Surrogate-model predictions for known or invented materials (not first-principles results):

With ML-r2SCAN+rVV10, we obtain for the Pt$_{3}$Sn(111)–Ta-terminated Ta$_{2}$AlC(0001) interface (remark: this method failed a lab check) a work of separation W$_{sep}$ of 5.02 J/m².